Surrogate-model predictions

Task: estimate the surrogate r2SCAN+rVV10 result for hexagonal Co(0001)/Sb2Te3(0001) (remark: this method failed a lab check: work of separation).
Answer: separation work 1.3 J m⁻²

Task: estimate the surrogate r2SCAN+rVV10 result for Ti2N(110)/K(110).
Answer: separation work 0.8 J m⁻²